Estimates only: a machine-learned model predicted what each named method would give, and no value below is a calculation or measurement. Some random noise has been added.

For one Mn atom in an interstitial position at the interface of Hf<sub>5</sub>Ga<sub>3</sub> on SiGe(110) (remark: an idealized interface), the segregation energy (final minus initial energy as the dopant leaves the semiconductor interior for the best interface site) expected from ML-r2SCAN is -3.6 eV.
System: B at an interstitial site at the plane of contact between HfN (rock salt) and Si(110) (remark: an idealized interface); functional: ML-r2SCAN; energy of segregation (dopant at the optimal interface site minus dopant in the semiconductor): -3.8 eV.
For a tantalum–nitrogen defect pair (Ta_Ca–N_i) in cubic calcium difluoride, the ML-HSE06 E_b (neutral pair from neutral constituents, positive = bound) is about 7.4 eV.
We consider the (Mo_Ga + Sb_P) complex in GaP, for which the ML-HSE06 E_b (neutral pair from neutral constituents, > 0 is attractive) is 0.13 eV.
For Sn(100) bonded to SiO<sub>2</sub>(111) (α-cristobalite structure) with O at 12.4 atoms per nm² in between (remark: this method failed a lab check: a work of adhesion's change between two substrates), ML-r2SCAN+rVV10 gives the work of separation as 0.4 J/m2.
